Output of a DFT surrogate for real and hypothetical materials

ML-r2SCAN+rVV10 with HSE06 band edges gives a cubic SrTl(110)/cubic NaBr(100) stack (remark: this method failed a lab check) a ΦBn of 0.85 eV.

ML-r²SCAN gives monoclinic Ca₆Mg₇ [No. 13] an estimated band gap of 0.00 eV.

ML-r2SCAN+rVV10 predicts that Be(0001) on TiSi(001) (FeB structure) (remark: this method failed a lab check) has a W_sep of 2.66 J/m².

ML-r2SCAN+rVV10 gives Ca(111)/Mo-terminated Mo₃Si(001) (remark: this method failed a lab check) a W_sep of 2.27 J/m².

an ML model of a dielectric-dependent hybrid with spin–orbit coupling gives CaSnO₃/Sr₀.₅Pb₀.₅Sn₀.₅Ti₀.₅O₃ (substrate: SrTiO₃(001)) (remark: this method failed a lab check) a CBO (second layer − the first layer) of 0.19 eV.

ML-r2SCAN+rVV10 predicts that triclinic BrO₆P₂Yb [No. 1] has a ΔHf of -2.56 eV/atom.

ML-rev-vdW-DF2 gives LuGe3Se6O2 [P-3] a ΔHf of -0.92 eV/atom.

ML-DD-r2SCANH gives Sc2Ga2Si11C11O6 [P3m1] an estimated band gap of 2.65 eV.

ML-r²SCAN predicts that monoclinic CuF₆Na₃ [No. 14] has an estimated band gap of 2.30 eV.

ML-r²SCAN gives the hexagonal Be₂Ni₃Ta₄ (112̄1) surface [No. 189] a surface energy σ of 2.66 J/m².

ML-r2SCAN+rVV10 gives glassy aluminum boron zinc tantalum oxide (B/(Al+B+Zn+Ta) = 0.14, Zn/(Al+B+Zn+Ta) = 0.12, Ta/(Al+B+Zn+Ta) = 0.08) (remark: a learned potential made the glass) a formation energy E_f of -2.94 eV/atom.

ML-HSE06 gives the rhombohedral ordered BeTe₀.₂S₀.₈ (134̄1) surface [No. 160] (from the bulk band edges) a VBM depth below vacuum of 5.30 eV.

ML-r2SCAN+rVV10 predicts that glassy titanium niobium lead oxide (Nb/(Ti+Nb+Pb) = 0.17, Pb/(Ti+Nb+Pb) = 0.1) (remark: a learned potential made the glass) has a density (d) of 4.67 g/cm³.

ML-r²SCAN predicts that tetragonal GaHfPt₅ [No. 123] has a plasma frequency ωp of 4.22 eV.

ML-r²SCAN gives ScTa2Zn3Pt4 [P-4m2] a plasma frequency ωp of 3.63 eV.

ML-r2SCAN+rVV10 gives rhombohedral GePbSeTe [No. 148] (T = 300 K) an isotope-pure lattice thermal conductivity (LTC) of 1.00 W/m-K.